Predictions of a model fitted to DFT for possibly hypothetical materials:

Within ML-r²SCAN, ZnV [Pnma] (remark: without LO-TO splitting) is found to have a maximum zone-center phonon frequency (no LO-TO splitting) of 264 cm^-1.
Within ML-r²SCAN, a VCoSi/diamond(110) Schottky contact is found to have an areal energy density of the interface of 4.25 J/m².
Within ML-r²SCAN, Au3Ir20NiS32 [C222] is found to have a predicted bandgap energy of 0.00 eV.
Within ML-r2SCAN+rVV10, RbYGeCl6 [P-31c] is found to have a conduction-band effective mass of 4.0 m₀.
Within ML-r²SCAN, a (010) slab of CrCo21B6Mo [Pmm2] is found to have a specific surface energy of 2.69 J/m².
F on Se's site in BiRuSe [P21/c] was studied in ML-r2SCAN with HSE06 band edges (remark: further charges may be stable), where its E(+/0) - E_VBM equals 0.51 eV.
Within ML-r²SCAN, amorphous SiO2/HfO2 with an oxide layer of 50% Ce and 50% Tm (remark: a learned potential made the glass; this method failed a lab check; the HfO2 is largely crystalline) is found to have a ΔVt of -0.381 V.
Within ML-HSE06, Ga2BaTe2S2 [P2_12_12_1] is found to have an electronic contribution to the dielectric constant of 5.98.
Within ML-r2SCAN+rVV10, a two-layer Pd2InSe3 slab (remark: this method failed a lab check) is found to have a work of separation of 0.536 J/m².
Within ML-r²SCAN, Cu2In4Pt6TaHf5 [C2] is found to have a predicted bandgap energy of 0.00 eV.
a CoRh gate on a-HfO2, with 2 O/nm² at the interface was studied in ML-r²SCAN (remark: a learned potential made the glass; this method failed a lab check), where its eWF equals 4.93 eV.
Within ML-r2SCAN+rVV10, the (110) surface of Ba7Al4Se13 [P2/m] (from the bulk band edges) is found to have an ionisation energy of 4.83 eV.
Within ML-r2SCAN+rVV10, amorphous Si65Na35 oxynitride with 40% N (remark: a learned potential made the glass) is found to have a ΔE_f of -2.06 eV atom⁻¹.
Within ML-r²SCAN, a (213) slab of In4PdAu3 [I4/mmm] is found to have a specific surface energy of 0.64 J/m².
F-43m NiMnSb(100) on Pnma LaAsTe(101) was studied in ML-r2SCAN+rVV10 with HSE06 band edges (remark: this method failed a lab check), where its electron barrier height equals 0.16 eV.
KNbO3/YLuO3 on SrTiO3(001) was studied in an ML model of a dielectric-dependent hybrid+SOC (remark: this method failed a lab check), where its conduction band offset (second layer relative to the first layer) equals 3.94 eV.
CuNi2P2O8 [P-1] was studied in ML-HSE06, where its predicted bandgap energy equals 3.80 eV.
Ir4BeZn2Al [P4/mmm] was studied in ML-PBEsol, where its bulk modulus B equals 247 GPa.
AlAs/Cd0.6875Zn0.3125Se on InP(001) was studied in ML-HSE06+SOC (remark: this method failed a lab check), where its valence band offset (first layer relative to the second layer) equals 0.50 eV.
Within ML-r2SCAN with HSE06 band edges, a v_S center in CdCu2GeS4 [Pmn2_1] (remark: further charges may be stable) is found to have an E(0/−) - E_VBM of 1.49 eV.
Interstitial Zn in Ag2HgGeTe2Se2 [C2] was studied in an ML model of the study of a defect (r2SCAN+rVV10, against HSE06's band edges) (remark: further charges may be stable), where its ΔH_f of the defect at E_F = E_VBM + E_g/2 in its most favorable growth limit equals 1.33 eV.
Within ML-r2SCAN+rVV10 with HSE06 band edges, a CsPbCl3(100)/Ba2BiSbO6(01-12) junction is found to have a valence band offset (film relative to the substrate) of 0.68 eV.
Within ML-r²SCAN, amorphous Ni27P40Co18Al15 (remark: a learned potential made the glass) is found to have a ΔE_f of -0.36 eV atom⁻¹.
Within ML-r2SCAN+U, BiCoO5P [P2_1/c] is found to have a conduction-band effective mass of 4.9 m₀.